Surrogate-model predictions

Crystal & Functional & Remark & Work of interfacial separation [J/m²] \\
\hline
Im$\bar{3}$m Ir$_3$Ge$_7$(100) on an I4/mmm Ca$_4$P$_2$O(001) substrate & ML-estimated r²SCAN+rVV10 & this method failed a lab check: work of separation & 1.4 \\
Pm-3m VTc(110) on Pm-3m ScPd3(100) & ML-estimated r²SCAN+rVV10 & - & 4 \\
Fm$\bar{3}$m LaP(100) on a P$\bar{4}$3n Ag$_3$PO$_4$(100) substrate & ML-estimated r²SCAN+rVV10 & - & 1.9 \\
Fm$\bar{3}$m NdS(100) on a Fm$\bar{3}$m Cs$_2$SnCl$_6$(110) substrate & ML-estimated r²SCAN+rVV10 & this method failed a lab check: work of separation & 0.8 \\